Approximate values from a learned model for known or invented materials (not calculations):

At the ML-r2SCAN level, the YHf4Co2IrRu3(113) surface [P4/mmm] shows an E_surf of 2.42 J m-2.

According to ML-r2SCAN with HSE06 band edges, O(i) in K3MnCrO8 [R3m] (in the growth environment that most promotes this defect) (remark: further charges may be stable) has a defect formation energy at mid-gap of 1.81 eV.

According to ML-r2SCAN+rVV10, V(Se) (q = 0) in In9NiSe7 [R-3m] (selenium-rich environment) has a defect formation enthalpy ΔHf of 2.08 eV.

According to ML-r2SCAN with HSE06 band edges, N(O) in CrVO4-type InVO4 (remark: further charges may be stable) has a charge-state transition level (+1/0) referenced to the VBM of 0.94 eV.

At the ML-r2SCAN with HSE06 band edges level, Sr5Ge3 on top of c-BN(110) (remark: this method failed a lab check) shows a φBn of 1.86 eV.

At the ML-r2SCAN level, YNi3 on BAs(110) shows an interfacial energy σ of 0.13 J m-2.

At the ML-r2SCAN level, the Li2PbSiS4(103) surface [I-42m] shows an E_surf of 0.41 J m-2.

At the ML-r2SCAN level, Sn2SiS2 [Imm2] shows a clamped-ion permittivity ε∞ computed with the r2SCAN functional of 11.1.

At the ML-r2SCAN level, the (100) surface of MoV2B2 [P4/mbm] shows an E_surf of 3.69 J m-2.

According to ML-r2SCAN+rVV10, CoAl(110) bonded to VC(110) (rock salt type) (remark: this method failed a lab check) has a work of separation of 4.29 J m-2.

According to ML-r2SCAN+D3, amorphous Ga46Sb8Te46 (remark: a learned potential made the glass) has a formation energy E_f of -0.28 eV/atom.

According to ML-HSE06 + spin-orbit coupling, the Ge/Si0.78125Ge0.1875Sn0.03125 heterojunction, coherently strained to (001)-oriented Si0.25Ge0.75 (remark: this method failed a lab check) has a barrier height for holes going from the first layer to the second layer of 0.54 eV.

At the ML-r2SCAN+rVV10 level, W(110) bonded to VSi-terminated V3Si(001) (A15 type) (remark: this method failed a lab check) shows a work of separation of 5.22 J m-2.

At the ML-r2SCAN+rVV10 level, Ag(111) bonded to PtSi(111) (MnP type) (remark: this method failed a lab check) shows a work of separation of 2.16 J m-2.

According to ML-r2SCAN, Ba2Mn3CrNi3Pt [P1] has a free-carrier plasma frequency of 1.78 eV.

According to ML-r2SCAN, Sr(OCN)I [Pnma] (remark: without LO-TO splitting) has an ω_max(Γ) of 2288 cm⁻¹.

At the ML-r2SCAN level, Co5Al3 [Cmmm] shows a bulk modulus B0 of 185 GPa.

According to ML-r2SCAN+rVV10 with HSE06 band edges, Cu(111) bonded to CaZrO3(001) (orthorhombic perovskite type) has a φBn of 1.91 eV.

According to ML-r2SCAN, a neutral O vacancy in Ag7V8O24 [P2] (O-rich) has a defect formation enthalpy ΔHf of 0.35 eV.

According to ML-r2SCAN, the Hf5Cu3(0001) surface [P63/mcm] has an electron work function of 3.56 eV.

According to ML-r2SCAN, ordered Mg0.5Cd0.5F2 [I4/mcm] (remark: without LO-TO splitting) has an ω_max(Γ) of 502 cm⁻¹.

At the ML-HSE06 level, Sr(S) in SrZnGa2S5 [P21] (remark: further charges may be stable) shows a charge-state transition level (0/-1) referenced to the VBM of 2.85 eV.

According to ML-r2SCAN+rVV10, amorphous Ti0.53Zr0.47O2 (remark: a learned potential made the glass) has a density (d) of 4.73 g cm⁻³.

At the ML-HSE06 level, Ga(As) in ordered In0.4Al0.6As [C2] (remark: further charges may be stable) shows a charge-state transition level (+1/0) referenced to the VBM of 0.36 eV.

According to ML-r2SCAN with HSE06 band edges, Au(Hg) in HgBeS2 [Pna21] (in the growth environment that most promotes this defect) (remark: further charges may be stable) has a defect formation energy at mid-gap of 0.65 eV.

At the ML-r2SCAN level, the Tl_Ti–Ti_Tl double antisite in TiTl [Pm-3m] (charge: 0) shows an E_f (close antisite pair) of 1.52 eV.

At the ML-HSE06 level, CdMn3Cl8 [R-3m] shows an estimated electronic band gap of 4.56 eV.

At the ML-r2SCAN+rVV10 with HSE06 band edges level, 1L-BiOBr/As(01-12) (remark: this method failed a lab check) shows a φBn of -0.21 eV.

At the ML-r2SCAN+rVV10 with HSE06 band edges level, a ZrN(100) contact on SrS(100) (remark: this method failed a lab check) shows a φBn of 0.16 eV.

According to ML-r2SCAN+rVV10, C2H8Cl3CuO [P-1] has a bulk modulus B0 of 13.3 GPa.

According to ML-r2SCAN, amorphous Hf79H21 at 2.291 g/cm³ (remark: a learned potential made the glass) has a static dielectric constant ε0 of 16.5.

According to ML-r2SCAN+rVV10, from the Fermi surface, Fe5Te4I [R-3m] has a ⟨ħω_p⟩ of 1.41 eV.